Properties predicted by machine learning for known or invented materials (not first-principles results):

When the (101) face of Sm4Re3Te5 (C2221, #20) is calculated with ML-r2SCAN, the work function is 3.6 eV.
We ran ML-r2SCAN+rVV10 with HSE06 band edges on I41/amd ThSiO4(100) on R-3m SrNiF6(10-10) and found that its valence offset (film less substrate) is 2.4 eV.
When a film of YOF(0001) on Sr2Ge(010) is calculated with ML-r2SCAN+rVV10 with HSE06 band edges, the valence offset (film less substrate) is -5.4 eV.
We ran ML-r2SCAN on Ag2GeTe2S (Cmc21) and found that its estimated band gap is 0.3 eV.